Estimates, from a fitted model

For each compound: ML-estimated Debye temperature [K]; ML-estimated formation energy [eV atom⁻¹]
Nd3NiGe2 is 248 -0.83
Ti2Co2Sb2OF2 is 300 -1.63
HfGeTi is 346 -0.72
NdCoN2 is 417 -0.91
Al20Zn4Se (I4/m) is 410 -0.10
SrNbSe2 is 275 -1.39
KYb2WO6 is 376 -3.09
LaPtBi2 is 171 -0.85
Ho6Ru0.85Pt0.15Te2 is 189 -0.88
ZrTi2Fe3Si3 is 558 -0.72
TiNbMo is 341 -0.12
LiCdSb is 241 -0.44
Bi2Cu (P4/mmm) is 148 0.06
RuPb2 is 165 0.10
GeRuP is 459 -0.49
SrBe2Sb2 is 297 -0.46